Compound & Symmetry & Case & Theory & Remark & Result \\
\hline
AlGaAg$_2$Te$_4$ & I$\bar{4}$ & - & ML-DFT-r2SCAN & - & electronic permittivity 9 \\
Rh$_6$HfNb & Pmm2 & - & ML-DFT-r2SCAN & - & plasma frequency 4.6 eV \\
Zn$_3$CdHg$_4$Mg$_8$S$_{16}$ & I$\bar{4}$m2 & Mg vacancy defect & ML-r²SCAN with HSE06 band edges & further charges may be stable & transition level above valence band (+1/0) 0.8 eV \\
amorphous Zn57Sb43 oxide & - & - & ML-r²SCAN+rVV10 & a learned potential made the glass & density 5.9 g/cm³ \\
AgTiP$_2$S$_6$ homobilayer (parent space group 148) & - & - & ML-r²SCAN+rVV10 & this method failed a lab check & work of separation 0.26 J/m² \\
Hf$_4$ScN$_6$ & C2/m & (10$\bar{1}$)-oriented surface & ML-DFT-r2SCAN & - & surface energy 1.4 J/m2 \\
Zr$_2$SrO$_5$ & P$\bar{1}$ & - & ML-DFT-r2SCAN & - & static dielectric constant 19 \\
Be$_2$Zn$_3$Te$_5$ & P2$_1$ & (301)-oriented surface & ML-DFT-r2SCAN & - & surface energy 0.3 J/m2 \\